Surrogate-model predictions

According to ML-estimated HSE06, the O–Cu complex (O_Zn–Cu_Zn) in wurtzite ZnO (P6_3mc) has an E_b (Cu_Zn^0 + O_Zn^+ → (Cu_Zn–O_Zn)^+, energy released on pairing) of 0.59 eV.
According to estimated HSE06, the C–vacancy complex (C_i–V_Si) in zinc-blende SiGe (alloy with ordered site occupancy) has an E_b (neutral defects, energy released on pairing) of 2.43 eV.
According to ML-predicted HSE06, F on O's site next to La on Sn's site in rutile SnO2 (P42/mnm) has an E_b (F_O^+ + La_Sn^0 → (F_O–La_Sn)^+, energy released on pairing) of 0.65 eV.
At the ML-predicted HSE06 level, the Y–Ca complex (Y_Ga–Ca_Ga) in hexagonal GaN shows an E_b (neutral defects, energy released on pairing) of -0.01 eV.
According to ML-estimated HSE06, interstitial Cl next to interstitial vanadium (V, which isn't a vacancy) in diamond cubic Si (Fd-3m) has an E_b (neutral defects, energy released on pairing) of 1.41 eV.
At the ML-estimated HSE06 level, the Te–S complex (Te_Si–S_C) in 4H-SiC shows an E_b (S_C^2+ + Te_Si^2+ → (S_C–Te_Si)^4+, energy released on pairing) of -2.41 eV.
At the surrogate HSE06 level, Cu on Al's site next to La on Al's site in α-Al2O3 (R-3c) shows an E_b (Cu_Al^+ + La_Al^+ → (Cu_Al–La_Al)^2+, energy released on pairing) of 0.68 eV.
At the ML-estimated HSE06 level, the Si–Ca complex (Si_La–Ca_La) in hexagonal La2O3 (P-3m1) shows an E_b (Fermi level at the conduction band minimum, energy released on pairing) of 0.08 eV.
At the ML-HSE06 level, the H–P complex (H_i–P_Ga) in monoclinic Ga2O3 shows an E_b (P_Ga^0 + H_i^+ → (P_Ga–H_i)^+, energy released on pairing) of 0.85 eV.
According to ML-predicted HSE06, the Cr–In complex (Cr_i–In_Hf) in monoclinic HfO2 has an E_b (In_Hf^- + Cr_i^4+ → (In_Hf–Cr_i)^3+, energy released on pairing) of 1.4 eV.
At the ML-estimated HSE06 level, the Sr–Fe complex (Sr_Zn–Fe_Zn) in sphalerite ZnSe shows an E_b (Fe_Zn^+ + Sr_Zn^0 → (Fe_Zn–Sr_Zn)^+, energy released on pairing) of 0.14 eV.
At the ML-estimated HSE06 level, the Zr–Sc complex (Zr_Si–Sc_Si) in alpha-quartz SiO2 (P3_221) shows an E_b (Fermi level in the middle of the gap, energy released on pairing) of -0.18 eV.
According to ML-HSE06, the vacancy–Ag complex (V_Zr–Ag_Zr) in HfZrO4 (Pc) (alloy with ordered site occupancy) has an E_b (neutral defects, energy released on pairing) of 1.2 eV.
According to surrogate HSE06, the Ga–As complex (Ga_Zn–As_Zn) in InGaZnO4 (P2/m) (alloy with ordered site occupancy) has an E_b (neutral defects, energy released on pairing) of -0.25 eV.
According to ML-estimated HSE06, interstitial C next to interstitial F in diamond-cubic Ge (Fd-3m) has an E_b (C_i^0 + F_i^- → (C_i–F_i)^-, energy released on pairing) of 0.97 eV.
According to estimated HSE06, the F–Hf complex (F_i–Hf_Ga) in ZB GaAs has an E_b (Hf_Ga^+ + F_i^- → (Hf_Ga–F_i)^0, energy released on pairing) of 0.68 eV.
According to ML-HSE06, the Se–Na complex (Se_O–Na_Si) in zircon (ZrSiO4) has an E_b (Fermi level in the middle of the gap, energy released on pairing) of 0.84 eV.
At the ML-estimated HSE06 level, Hf on In's site next to interstitial C in bixbyite In2O3 (Ia-3) shows an E_b (Hf_In^+ + C_i^4+ → (Hf_In–C_i)^5+, energy released on pairing) of -1.45 eV.
According to ML-estimated HSE06, the Ni–Cl complex (Ni_i–Cl_O) in cubic Sc2O3 has an E_b (Cl_O^0 + Ni_i^0 → (Cl_O–Ni_i)^0, energy released on pairing) of 0.6 eV.
At the ML-HSE06 level, the Cu–N complex (Cu_i–N_C) in cubic diamond (C) shows an E_b (Fermi level at the conduction band minimum, energy released on pairing) of 1.88 eV.
At the surrogate HSE06 level, the Ti–Fe complex (Ti_Al–Fe_Al) in wurtzite AlN (P6_3mc) shows an E_b (Fe_Al^- + Ti_Al^- → (Fe_Al–Ti_Al)^2-, energy released on pairing) of -0.17 eV.
At the ML-predicted HSE06 level, Hf on Zr's site next to Se on O's site in monoclinic ZrO2 (P21/c) shows an E_b (Fermi level at the host's own trapped hole's level, energy released on pairing) of 0.07 eV.
At the ML-estimated HSE06 level, the N–Hf complex (N_i–Hf_B) in c-BN shows an E_b (Hf_B^+ + N_i^- → (Hf_B–N_i)^0, energy released on pairing) of 2.34 eV.
According to estimated HSE06, the Te–Mg complex (Te_i–Mg_Cd) in zinc-blende CdTe has an E_b (Fermi level at the valence band maximum, energy released on pairing) of 0.29 eV.